Surrogate-model predictions

formula	space group	system	theory	remark	result
monoclinic ZrO2	-	C substituting for O beside a Be atom occupying a Zr site	ML-estimated HSE06	shallow levels aren't counted	position of the +4/+2 level above the VBM 2.54 eV
alpha-quartz SiO2	-	nearest-neighbour configuration of one Be atom in place of a host Si atom and the C_Si substitutional defect	ML-estimated HSE06	shallow levels aren't counted	ε(+1/0) − E_V 0.98 eV
wurtzite GaN	-	interstitial Fe atom and one Cu atom in an interstitial position on neighbouring sites	ML-HSE06	shallow levels aren't counted	(+3/+2) level measured from the valence band maximum 0.46 eV
β-SiC	-	substitutional Pd on the C site and the Ge-on-Si substitution on neighbouring sites	ML-predicted HSE06	shallow levels aren't counted	location of ε(0/-1) above the valence band edge 1.55 eV
cubic BAs	F-43m	nearest-neighbour configuration of Nb occupying one B site and an empty B lattice site	ML-estimated HSE06	shallow levels aren't counted	ε(0/-1) − E_V 0.93 eV
wurtzite AlN	P63mc	Nb at a site normally held by Al directly beside La substituting for Al	estimated HSE06	shallow levels aren't counted	+1/0 ionization level above the VBM 3.83 eV
ceria (CeO2)	Fm-3m	Ag in place of one Ce atom paired with Mo on the Ce site	ML-estimated HSE06	shallow levels aren't counted	position of the -2/-3 level above the VBM 3.21 eV
rhombohedral LaAlO3	-	complex of substitutional Sn on the La sublattice and a vacant Al site	estimated HSE06	shallow levels aren't counted	transition level for -2/-4 relative to the VBM 4.33 eV
wurtzite BeO	-	La at a Be site beside As at a Be site	ML-HSE06	shallow levels aren't counted	E(-2/-4) − E_VBM 9.24 eV
bixbyite Y2O3	-	single O interstitial paired with Ga substituting for O at nearest-neighbour distance	ML-predicted HSE06	shallow levels aren't counted	transition level for +5/+3 relative to the VBM 0.57 eV
zircon, ZrSiO4	-	complex of a beryllium atom at an interstitial site and a copper interstitial	surrogate HSE06	shallow levels aren't counted	position of the +1/-1 level above the VBM 5.55 eV
germanium	-	Ag on Ge's site next to S on Ge's site	estimated HSE06	shallow levels aren't counted	energy of the +1/0 transition above the valence band top 0.15 eV
HfSiO4	I41/amd	extra, interstitial Si atom beside Sc on the Si site	ML-predicted HSE06	shallow levels aren't counted	location of ε(-2/-3) above the valence band edge 6.09 eV
alpha-SnO	-	Sc on Sn's site next to Y on Sn's site	estimated HSE06	shallow levels aren't counted	thermodynamic charge transition level (+2/0) from the valence band 0.06 eV
cubic InP	F-43m	Li on In's site next to Mg on In's site	surrogate HSE06	shallow levels aren't counted	0/-1 thermodynamic level (from VBM) 0.16 eV
silicon	-	Ca_Si-H_i pair	ML-HSE06	shallow levels aren't counted	thermodynamic +1/0 level above the valence band 0.38 eV
β-Si3N4	P63/m	O interstitial adjacent to substitutional Ga on the N site	estimated HSE06	shallow levels aren't counted	transition level above valence band (+1/0) 1.4 eV
quartz-type GeO2	-	nearest-neighbor pair of a Zn_Ge substitution and substitutional Nb on the Ge sublattice	ML-HSE06	shallow levels aren't counted	+1/0 level, VBM-referenced 1.33 eV
zinc-blende GaP	-	complex of a rhenium atom occupying a gallium site and a missing gallium atom	ML-predicted HSE06	shallow levels aren't counted	transition level for 0/-1 relative to the VBM 0.51 eV
Cu2O	Pn-3m	nearest-neighbour pair of Hf at a site normally held by Cu and the C_O substitutional defect	surrogate HSE06	shallow levels aren't counted	transition level above valence band (+1/0) 0.24 eV
β-Ga2O3	-	single Re atom replacing Ga in the first coordination shell of one F atom in place of a host O atom	estimated HSE06	shallow levels aren't counted	transition level above valence band (+4/+3) 1.17 eV
cubic BN	-	nearest-neighbour pair of the Ta_B substitutional defect and the C-on-N substitution	ML-estimated HSE06	shallow levels aren't counted	transition level above valence band (+1/0) 4.36 eV
hexagonal La2O3	P-3m1	interstitial Be next to interstitial vanadium (V, which isn't a vacancy)	surrogate HSE	shallow levels aren't counted	ε(+1/+3) − E$_v$ 3.72 eV
InGaZnO4	P2/m	substitutional Li on the Zn sublattice beside Ca at a Ga site, an ordered alloy	ML-predicted HSE06	shallow levels aren't counted	transition level above valence band (-1/-2) 1.27 eV
ZnTe	F-43m	first-neighbour pair formed by the F_i defect and a vacant Zn site	ML-HSE06	shallow levels aren't counted	E(-2/-3) − E_VBM 1.25 eV
rutile SnO2	-	first-neighbour pair formed by a single Cr interstitial and Si occupying one Sn site	ML-HSE06	shallow levels aren't counted	thermodynamic +2/+1 level above the valence band 2.45 eV
cubic Sc2O3	Ia-3	Mg on Sc's site next to Sn on Sc's site	estimated HSE06	shallow levels aren't counted	location of ε(+1/0) above the valence band edge 0.51 eV
SiGe, ordered as zinc blende (the real alloy is random)	-	first-neighbour pair formed by the Bi_Si substitutional defect and interstitial H	ML-predicted HSE06	shallow levels aren't counted	transition level above valence band (+2/0) 0.02 eV
bulk 2H-WS2	-	Li on W's site next to Mo on W's site	ML-HSE06	shallow levels aren't counted	-2/-3 charge-state transition energy above the VBM 1.11 eV
HfO2	Pca21	nearest-neighbor pair of a K_i interstitial and an iron interstitial	ML-estimated HSE06	shallow levels aren't counted	+5/+4 ionization level above the VBM 0.85 eV
bixbyite In2O3	-	S occupying one O site paired with the Ge_In substitutional defect at nearest-neighbour distance	ML-predicted HSE06	shallow levels aren't counted	transition level above valence band (+3/+1) 1.32 eV
Hf0.5Zr0.5O2 in hafnia's polar orthorhombic form, with Hf and Zr in alternate (001) planes	-	single S atom replacing O next to the In_Hf substitutional defect	ML-HSE06	shallow levels aren't counted	+5/+3 ionization level above the VBM 1.22 eV